Estimates for ideal, clean interfaces

| crystal | theory | remark | W_sep [J m-2] |
|---|---|---|---|
| Ni2Si(101)/Pt(111) interface | ML-estimated r2SCAN+rVV10 | this method has passed no lab check, and failed one on pairs that react | 4.2 |
| tetragonal Pd4Se(001)/hexagonal Mg(0001) | ML-estimated r2SCAN+rVV10 | - | 3.35 |
| Fm-3m DyH2(111) on Cmcm Pd3S(111) | ML-estimated r2SCAN+rVV10 | - | 2.65 |
| P4/nmm ZrSiS(001) on I4/mcm Nb5Si3(100) | ML-estimated r2SCAN+rVV10 | - | 2.16 |
| orthorhombic BaPd(010)/tetragonal TiGa3(101) | ML-estimated r2SCAN+rVV10 | - | 1.61 |
| WO2(100)/Ga(010) interface | ML-estimated r2SCAN+rVV10 | this method has passed no lab check, and failed one on pairs that react | 1.48 |
| P63/mmc MoSe2(0001) on R-3 CaSnF6(01-12) | ML-estimated r2SCAN+rVV10 | - | 0.15 |
| hexagonal LaGa2(0001)/tetragonal NbP(103) | ML-estimated r2SCAN+rVV10 | - | 2.64 |
| F-43m ErAuSn(110) on P42/mnm SnO2(110) | ML-estimated r2SCAN+rVV10 | - | 2.24 |
| monoclinic TaTe2(20-1)/hexagonal Pd2Si(10-10) | ML-estimated r2SCAN+rVV10 | - | 1.27 |
| Imm2 Cu2GeTe3(010) on R-3m PdCoO2(01-15) | ML-estimated r2SCAN+rVV10 | - | 1.44 |
| orthorhombic IrSi(011)/rock-salt LiF(100) | ML-estimated r2SCAN+rVV10 | this method failed a lab check: work of separation | 0.55 |
| P63/mmc Zr(10-10) on Pca21 ZrO2(110) | ML-estimated r2SCAN+rVV10 | this method failed a lab check: work of separation | 3.2 |
| cubic ScSb(100)/orthorhombic Cs2Se3(010) | ML-estimated r2SCAN+rVV10 | this method failed a lab check: work of separation | 0.32 |
| B2 ErMg(110)/orthorhombic LiB3O5(100) | ML-estimated r2SCAN+rVV10 | this method failed a lab check: work of separation | 1.49 |
| Zr(0001) on Mo5Si3(101) (W5Si3 structure) | ML-estimated r2SCAN+rVV10 | this method has passed no lab check, and failed one on pairs that react | 4.38 |
| tetragonal Ir3Si(101)/cubic LaAlO3(110) | ML-estimated r2SCAN+rVV10 | this method failed a lab check: work of separation | 1.56 |
| tetragonal BaWO4(112)/orthorhombic Sb2S3(101) | ML-estimated r2SCAN+rVV10 | - | 0.43 |
| CaO(110)/La(111) interface | ML-estimated r2SCAN+rVV10 | this method failed a lab check: a work of adhesion's change between two substrates | 1.68 |
| CsCl-type NdZn(100)/rhombohedral Ni3Se2(10-11) | ML-estimated r2SCAN+rVV10 | - | 2.62 |
| orthorhombic MgSiN2(010)/cubic BeS(110) | ML-estimated r2SCAN+rVV10 | - | 0.93 |
| monoclinic TiS3(101)/cubic SrTe(100) | ML-estimated r2SCAN+rVV10 | - | 0.35 |
| cubic YIr2(111)/monoclinic Sc2Si2O7(110) | ML-estimated r2SCAN+rVV10 | this method failed a lab check: work of separation | 1.6 |
| MoN(0001)/Sr(111) interface | ML-estimated r2SCAN+rVV10 | this method has passed no lab check, and failed one on pairs that react | 2.76 |
| PbFCl-type LaSF(101)/tetragonal Ba3In2O6(001) | ML-estimated r2SCAN+rVV10 | - | 0.9 |
| Fm-3m TbAs(100) on P6/mmm ScB2(0001) | ML-estimated r2SCAN+rVV10 | - | 2.26 |
| Pm-3m Sc3InN(111) on P6422 TaSi2(0001) | ML-estimated r2SCAN+rVV10 | - | 3.36 |
| cubic LaH2(111)/tetragonal HfSiS(001) | ML-estimated r2SCAN+rVV10 | - | 1.23 |
| fluorite-type PtIn2(110)/hcp Lu(0001) | ML-estimated r2SCAN+rVV10 | - | 2.86 |
| P63/mmc VP(10-10) on Fd-3m LuIr2(111) | ML-estimated r2SCAN+rVV10 | - | 3.64 |
| cubic LaSb(100)/hexagonal TaS2(0001) | ML-estimated r2SCAN+rVV10 | - | 0.98 |
| LaPO4(001)/Ag(001) interface | ML-estimated r2SCAN+rVV10 | this method failed a lab check: a work of adhesion's change between two substrates | 0.64 |